Machine-learning estimates, not calculations

monoclinic ZrO₂, Cr-La pair (Crᵢ–La_Zr)
functional: estimated DFT-HSE06
E_b (La_Zr (q = -1) + Crᵢ (q = 0) → (La_Zr–Crᵢ) (q = -1), isolated defects minus complex): 0.32 eV

alpha-Al₂O₃, C-Be pair (CO–BeAl)
functional: surrogate DFT-HSE06
remark: shallow levels aren't counted
(3+/5+) CTL below the CBM: 6.71 eV

orthorhombic HfO₂ in Pca2₁, Ni-N pair (Niᵢ–N_O)
functional: ML-DFT-HSE06
E_b (N_O (q = -1) + Niᵢ (q = +1) → (N_O–Niᵢ) (q = 0), isolated defects minus complex): 0.69 eV

4H-SiC in P63mc, Cl on C's site next to S on C's site
functional: ML-DFT-HSE06
remark: shallow levels aren't counted
acceptor ionization energy (−/0): 3.02 eV

2H-AlN, N-Mg pair (Nᵢ–Mg_Al)
functional: ML-DFT-HSE06
E_b (Mg_Al (q = 0) + Nᵢ (q = +1) → (Mg_Al–Nᵢ) (q = +1), isolated defects minus complex): 1.46 eV

rutile TiO₂, migration of the F interstitial, charge state +1
functional: estimated DFT-r2SCAN
migration barrier: 1.6 eV

β-Ga2O3 in C2/m, B on Ga's site next to C on Ga's site
functional: surrogate DFT-HSE06
E_b (neutral pair from neutral constituents, isolated defects minus complex): 0.46 eV

zinc-blende ZnSe in F-43m, Y on Zn's site next to interstitial Ni
functional: ML-estimated DFT-HSE06
remark: shallow levels aren't counted
(2+/3+) CTL above the VBM: 0.05 eV

α-quartz SiO₂ in P3₂21, F-S pair (Fᵢ–S_O)
functional: ML-DFT-HSE06
E_b (S_O (q = +1) + Fᵢ (q = 0) → (S_O–Fᵢ) (q = +1), isolated defects minus complex): 3.21 eV

zinc-blende InP in F4̄3m, H-Cu pair (Hᵢ–Cu_In)
functional: ML-predicted DFT-HSE06
E_b (neutral pair from neutral constituents, isolated defects minus complex): 2.2 eV

cubic Y2O3 in Ia-3, Mo on Y's site next to interstitial Fe
functional: surrogate DFT-HSE06
E_b (Mo_Y (q = +3) + Feᵢ (q = +2) → (Mo_Y–Feᵢ) (q = +5), isolated defects minus complex): -1.31 eV

sinoite (Si₂N₂O), Sn-Al pair (SnSi–AlSi)
functional: ML-estimated DFT-HSE06
E_b (Al_Si (q = +1) + Sn_Si (q = 0) → (Al_Si–Sn_Si) (q = +1), isolated defects minus complex): 0.18 eV

cubic C in Fd3̄m, vacancy-Ti pair (VC–TiC)
functional: ML-DFT-HSE06
remark: shallow levels aren't counted
acceptor ionization energy (−/0): 2.09 eV

diamond cubic Si, Na-F pair (Naᵢ–F_Si)
functional: ML-predicted DFT-HSE06
E_b (F_Si (q = -1) + Naᵢ (q = +1) → (F_Si–Naᵢ) (q = 0), isolated defects minus complex): 1.34 eV

rutile GeO₂, migration of the Cr interstitial, charge state +4
functional: ML-DFT-r2SCAN
migration barrier: 1.71 eV

CuAu-I ordered InGaAs2 in P-4m2, Mn on Ga's site next to Te on As's site, an ordered alloy
functional: ML-estimated DFT-HSE06
E_b (neutral pair from neutral constituents, isolated defects minus complex): 0.99 eV

monoclinic HfZrO₄ in Pc, K-Fe pair (KHf–FeZr), ordered alloy
functional: surrogate DFT-HSE06
remark: shallow levels aren't counted
(0/+) CTL above the VBM: 0.93 eV

2H-WS2 in P63/mmc, Ca on W's site next to Re on W's site
functional: surrogate DFT-HSE06
remark: shallow levels aren't counted
acceptor ionization energy (−/0): 0.21 eV

zinc-blende CdTe in F-43m, Ga on Cd's site next to I on Te's site
functional: ML-estimated DFT-HSE06
E_b (Ga_Cd (q = +1) + I_Te (q = +1) → (Ga_Cd–I_Te) (q = +2), isolated defects minus complex): -0.35 eV

ordered zinc-blende SiGe, migration of the P interstitial, charge state 0
functional: surrogate DFT-r2SCAN
migration barrier: 0.64 eV

hafnon (HfSiO₄), Be-B pair (Beᵢ–B_Hf)
functional: estimated DFT-HSE06
E_b (B_Hf (q = -3) + Beᵢ (q = 0) → (B_Hf–Beᵢ) (q = -3), isolated defects minus complex): 2.64 eV

2H-MoS₂ in P6₃/mmc, Si-Ag pair (SiMo–AgMo)
functional: surrogate DFT-HSE06
E_b (Ag_Mo (q = -1) + Si_Mo (q = -2) → (Ag_Mo–Si_Mo) (q = -3), isolated defects minus complex): 0.15 eV

wurtzite ZnO, K-Na pair (Kᵢ–Na_Zn)
functional: estimated DFT-HSE06
E_b (Fermi energy at the conduction band edge, isolated defects minus complex): 0.69 eV

wurtzite GaN in P6₃mc, Li-Ga pair (Liᵢ–Gaᵢ)
functional: ML-predicted DFT-HSE06
remark: shallow levels aren't counted
(0/2+) CTL below the CBM: 0.25 eV